{"formula": "amorphous SiO2/HfO2 with an oxide layer of 50% Sr and 50% Yb", "xc": "ML-r2SCAN meta-GGA", "remark": "a learned potential made the glass; this method failed a lab check; the HfO2 is largely crystalline", "threshold shift [V]": -0.763}
{"formula": "InAlP2(001) contacted by Pt2Si", "xc": "ML-r2SCAN meta-GGA", "interface energy [J/m²]": 0.71}
{"formula": "rhombohedral RbPt2S3", "sg": "R-3m, No. 166", "case": "Br_{S}", "xc": "ML-DD-RSH-CAM", "remark": "further charges may be stable", "transition level above valence band (0/-1) [eV]": 2.11}
{"formula": "orthorhombic CeVSe3", "sg": "Cmcm, No. 63", "case": "paired V-on-Ce and Ce-on-V antisites, charge: 0", "xc": "ML-r2SCAN meta-GGA", "energy to exchange two nearby atoms [eV]": 2.48}